Output of a DFT surrogate for real and hypothetical materials (not simulated directly):

Within ML-r2SCAN+U, NiScO3 in P-1 is found to have a conduction-band effective mass of 3.4 m_e.
Within ML-r2SCAN+rVV10, Rb2BaMgSb2 in Pnnm is found to have a conduction-band effective mass of 0.266 m_e.
Be5Al6O14 in P1 was studied in ML-HSE06 with spin-orbit coupling where it matters, over all directions, where its conduction-band effective mass equals 0.48 m_e.
Within ML-r2SCAN, HoNbON2 in P1 is found to have a conduction-band effective mass of 0.99 m_e.